Estimates, from a fitted model

For each compound: ML-estimated electron affinity [eV]; ML-estimated bulk modulus K [GPa]
Lu₁.₉₈Sc₀.₀₂Te₃ | 3.8, 40.8
Sn₅Hg₄K₅H₄Se₁₇N | 3.8, 20.4
CK6NSnI3 | 1.5, 14.8
GeS₃ | 3.8, 13.8
Be₁₁Ge₂As₁₀ | 3.9, 83
Tl₂Ce₃BaSiTe₁₀ | 3.8, 30.3
tantalum pentaiodide | 4.5, 11.2
Cs2Se | 0.47, 13.8
GdYb₄K₂F₁₇ | 3.3, 66
CdH₂Ge₂I₂O | 3.5, 19.3
Li₂SrB₆O₁₁ | 1.0, 52
Tb₂Se₅O₁₃ | 2.6, 41.8
ZnGe₂ (No. 62) | 4.1, 63
As₄C₄CuHgO₄ | 4.1, 17.3
Ag1.22Ba6Sn5.78S16 | 3.3, 39.4
MnS₀.₃Se₀.₇ | 3.5, 50
Ag₂RbP | 2.4, 28.9
Zn₁.₄₃Sn₀.₅₇N₂ | 4.3, 144
ZnAg₂GeS₄ (No. 33) | 4.3, 62
V₄Mg₂Ba₃O₁₅ | 2.8, 68
SnH₅CN₂Cl₃ (No. 221) | 3.4, 11.4
CsBr₀.₉₅Cl₀.₀₅ | 0.42, 15.9
P₄C | 3.9, 23.1
BaS₀.₉₉P₀.₀₁ | 1.9, 47.5